The following values are all machine-learning estimates of the named functional's results, rather than calculations or measurements. Some random noise has been added.

With exchange and correlation described by ML-HSE06, the pairing energy (isolated neutral defects minus neutral pair, positive if bound) for a defect pair in cubic BN with substitutional Br on the N site next to Ta substituting for B is -0.6 eV.
The value we adopt for the ML-HSE06 defect-pair binding energy of the Si-on-O substitution as a nearest neighbour of interstitial Pd in quartz-type GeO2 (remark: all defects neutral) is 3.9 eV.
Evaluating the pairing energy (isolated neutral defects minus neutral pair, positive if bound) for an extra Co atom between lattice sites and an interstitial Cr atom on neighbouring sites in germanium with ML-HSE06 gives 0.78 eV.
According to ML-HSE06, the pair binding strength (energy by which the neutral pair lies below its separate neutral constituents) for one vanadium atom in place of a host Ge atom adjacent to the Co-on-Ge substitution in SiGe, ordered as zinc blende (the real alloy is random) equals 1.22 eV.
Q: What is the ML-r2SCAN work of separation (relaxed separated slabs minus the joined interface, per unit area, with the impurity on its preferred side) for Au(001) on CrB-type TaB(101) with 6.4e14 Mn atoms per square centimetre trapped beneath the film (remark: not checked against measurements)? A: 2.9 J/m2.
The short answer is that the ML-HSE06 binding energy (separated minus paired, all defects neutral) for an extra Hf atom between lattice sites paired with one F atom in an interstitial position at nearest-neighbour distance in ZrO2 (P21/c) is 4.2 eV.
For reference, the ML-r2SCAN+rVV10 relaxed separation work for tugarinovite-type MoO2(010) covered first with 3.7 P atoms per square nanometre and then with Nb(110) (remark: this method has passed no lab check, and failed one on pairs that react) is about 3.06 J/m².
In the ML-HSE06 description of the nearest-neighbour pair of the Si-on-O substitution and a single Co interstitial in SrTiO3, the neutral binding energy (referenced to the two isolated neutral defects, positive if pairing is favoured) is 3.0 eV.
The vacancy-dopant cluster binding energy (amount by which the neutral cluster lies below all its isolated neutral parts) for the vacancy-centred CSeV cluster in germanium, according to ML-HSE06, is 2.6 eV.
For substitutional Si on the O site in the first coordination shell of Ga substituting for Ti in TiO2 (P42/mnm), the neutral-state binding energy at the ML-HSE06 level of theory is 1.06 eV.
For a single Mg atom replacing B as a nearest neighbour of interstitial Mo in zinc-blende BAs, ML-HSE06 gives the defect-pair binding energy (all species neutral, positive for attraction) as 2.3 eV.
Property: overall binding energy; system: a single Bi2SV defect in Ge (Fd-3m) (remark: all defects neutral); ML-HSE06 value: about 5.9 eV.
For interstitial N at the junction of C49-TiSi2 (C49) and Ge(111) (remark: an idealized interface), ML-r2SCAN gives the solute segregation energy (energy with the dopant at its preferred interface site less that with it in the semiconductor) as -3.24 eV.
For the Li_i defect sitting between the CuS2 film and the Si(001) surface (remark: an idealized interface), ML-r2SCAN gives the best-site segregation energy as -1.8 eV.
The ML-HSE06 prediction for the complex binding energy (sum of the two neutral formation energies minus that of the neutral pair) of LaAlO3 (R-3c) containing the Se-on-O substitution and the Na-on-La substitution as nearest neighbours is 1.41 eV.
For Sn(100)/LiF(001) (rock salt structure) with H at a coverage of 1/2 ML between film and substrate (remark: not checked against measurements), we find the ML-r2SCAN impurity-modified work of separation to be 0.0 J/m².
